Estimated by a model fitted to DFT

* SrNb4O6(001) [P4/mmm]/TiC(100) [Fm-3m] interface: surrogate r²SCAN+rVV10 work of separation 2.57 J/m²
* YGe3(010) [Cmcm]/Sc2Te3(001) [Fddd] interface: surrogate r²SCAN+rVV10 (remark: this method failed a lab check: work of separation) work of separation 1.15 J/m²
* BaI2(100) [Pnma]/Rb2PtS2(001) [Immm] interface: surrogate r²SCAN+rVV10 work of separation 0.33 J/m²
* BaMoO3(100) [Pm-3m]/HfN(100) [Fm-3m] interface: surrogate r²SCAN+rVV10 work of separation 2.42 J/m²
* TiN(100) [Fm-3m]/SrS2(112) [I4/mcm] interface: surrogate r²SCAN+rVV10 (remark: this method failed a lab check: work of separation) work of separation 0.99 J/m²
* NbO(110) [Pm-3m]/Mg2Sn(111) [Fm-3m] interface: surrogate r²SCAN+rVV10 (remark: this method failed a lab check: work of separation) work of separation 1.36 J/m²
* Nb5Te4(100) [I4/m]/Be(10-10) [P63/mmc] interface: surrogate r²SCAN+rVV10 work of separation 0.71 J/m²
* Ti(0001) [P63/mmc]/Mg2V2O7(010) [P-1] interface: surrogate r²SCAN+rVV10 (remark: this method failed a lab check: work of separation) work of separation 3.73 J/m²
* Cd(0001) on a C49-type TiSi2(111) substrate: surrogate r²SCAN+rVV10 (remark: this method has passed no lab check, and failed one on pairs that react) work of separation 1.22 J/m²
* NdCd(100) [Pm-3m]/ScNi2(100) [Fd-3m] interface: surrogate r²SCAN+rVV10 work of separation 2.98 J/m²
* Fm-3m Rb2SnCl6(110) on R-3c RhF3(10-14): surrogate r²SCAN+rVV10 work of separation 1.17 J/m²
* YB2(10-11) [P6/mmm]/PdCoO2(0001) [R-3m] interface: surrogate r²SCAN+rVV10 work of separation 4.56 J/m²
* Mo3Si(100) [Pm-3n]/TiAl(101) [P4/mmm] interface: surrogate r²SCAN+rVV10 work of separation 4.09 J/m²
* IrO2(100) [P42/mnm]/NdPt2(110) [Fd-3m] interface: surrogate r²SCAN+rVV10 work of separation 3.87 J/m²
* CsPbF3(100) [Pm-3m]/BaCl2(100) [Pnma] interface: surrogate r²SCAN+rVV10 work of separation 0.21 J/m²
* P4/mmm FePt(001) on I-4 ZnIn2Te4(100): surrogate r²SCAN+rVV10 (remark: this method failed a lab check: work of separation) work of separation 1.55 J/m²